Rough figures, taken from calculations and perturbed at random.

According to approximate r2SCAN meta-GGA, the upper limit of the migration energy for three-dimensional diffusion for diffusion of interstitial H in bulk 2H-molybdenum(IV) sulfide (singly positive) equals 1.3 eV.
The approximate r2SCAN meta-GGA prediction for the upper limit of the migration energy for three-dimensional diffusion of diffusion of interstitial Zr in rhombohedral yttrium oxide fluoride (net charge +4) (remark: In r2SCAN the search met a form with two or more host atoms on other elements' sites, 3.4 eV under the path's top; The lowest form's or the saddle's largest moves, in the smaller cell and then in HSE06, add up to over 0.8 Å, so HSE06's value is less sure) is about 4.4 eV.
Note on diffusion of interstitial K in orthorhombic yttrium trifluoride (singly positive): upper limit of the migration energy for three-dimensional diffusion with approximate r2SCAN meta-GGA is about 1.32 eV.
Using approximate r2SCAN meta-GGA, we find that the upper limit of the migration energy for three-dimensional diffusion for diffusion of interstitial Au in θ-aluminium oxide (singly positive) is 3.19 eV.
For diffusion of interstitial Si in wurtzite gallium(III) nitride (doubly positive) (remark: In r2SCAN a form with the displaced host atom further from the guest, or the host further rearranged, lies up to 0.3 eV below the lowest compact form), the approximate r2SCAN meta-GGA upper limit of the migration energy for three-dimensional diffusion is 1.4 eV.
Property: upper limit of the migration energy for three-dimensional diffusion; system: Ta migration by the vacancy mechanism in HfO2 (Pca21, polar orthorhombic, on Hf's site, paired with a vacancy of Hf, charge -3); approximate r2SCAN meta-GGA value: about 4.6 eV.
For the upper limit of the migration energy for three-dimensional diffusion of diffusion of the F_O-Vac_O complex in tetragonal zirconium oxide (triply positive) (remark: The guest and the vacancy have formal charges of one sign, so they may repel, and be kept together only by the definition), approximate r2SCAN meta-GGA yields about 0.64 eV.
The upper limit of the migration energy for three-dimensional diffusion that approximate r2SCAN meta-GGA assigns to Cr migration by the interstitial mechanism in Al2O3 (C2/m, θ-phase, charge 0, unpaired electrons: 4) is 2.58 eV.
At the approximate r2SCAN meta-GGA level, the upper limit of the migration energy for three-dimensional diffusion for Pd migration by the interstitial mechanism in SnO (P4/nmm, tetragonal, charge 0) is about 2.40 eV.
The short answer is that the approximate r2SCAN meta-GGA upper limit of the migration energy for three-dimensional diffusion for Ti migration by the interstitial mechanism in ZrSiO4 (I41/amd, zircon-type, charge +2, unpaired electrons: 2) is about 3.18 eV.
For Cu migration by the interstitial mechanism in La2O3 (P-3m1, hexagonal, charge +1), the upper limit of the migration energy for three-dimensional diffusion at the approximate r2SCAN meta-GGA level of theory is about 0.8 eV.
The approximate r2SCAN meta-GGA upper limit of the migration energy for three-dimensional diffusion for Cr migration by the interstitial mechanism in SiC (P63mc, 4H, charge 0) (remark: At the highest saddle the closed shell isn't the lowest electronic state; If the spin changes on the way, to 2 unpaired electrons, the barrier in r2SCAN in the smaller cell could be as low as 3.01 eV; If the spin changes on the way, to 4 unpaired electrons, the barrier in r2SCAN could be as low as 2.60 eV; If the spin changes on the way, to 4 unpaired electrons, the barrier in HSE06 could be as low as 2.50 eV) is 4.7 eV.
Within approximate r2SCAN meta-GGA, the upper limit of the migration energy for three-dimensional diffusion for diffusion of the Al_Zr-Vac_Zr complex in tetragonal zirconium oxide (net charge -5) (remark: The guest and the vacancy have formal charges of one sign, so they may repel, and be kept together only by the definition; With this defect the whole of the smaller supercell can distort from the tetragonal structure, and fall in r2SCAN by 0.8 eV; The lowest form's or the saddle's largest moves, in the smaller cell and then in HSE06, add up to over 0.8 Å, so HSE06's value is less sure) comes to 2.87 eV.
Q: What is the approximate r2SCAN meta-GGA upper limit of the migration energy for three-dimensional diffusion for C migration by the vacancy mechanism in AlN (P63mc, wurtzite, on N's site, paired with a vacancy of N, charge +2)? A: 3.53 eV.
The approximate r2SCAN meta-GGA upper limit of the migration energy for three-dimensional diffusion for diffusion of interstitial Pt in α-quartz silicon dioxide (net charge 0) is 0.94 eV.
This section concerns P migration by the interstitial mechanism in HfSiO4 (I41/amd, zircon-type, charge +5) (remark: r2SCAN's barrier changed by -0.31 eV from the smaller supercell to the larger, so it may not be converged in the cell's size; In r2SCAN a form with the displaced host atom further from the guest, or the host further rearranged, lies up to 0.6 eV below the lowest compact form), whose upper limit of the migration energy for three-dimensional diffusion in approximate r2SCAN meta-GGA is about 1.9 eV.
When diffusion of interstitial Pt in rhombohedral yttrium oxide fluoride (net charge 0) is treated with approximate r2SCAN meta-GGA, the upper limit of the migration energy for three-dimensional diffusion is 1.91 eV.
With the approximate r2SCAN meta-GGA functional, the upper limit of the migration energy for three-dimensional diffusion for diffusion of the N_O-Vac_O complex in β-gallia (singly positive) works out to about 3.4 eV.
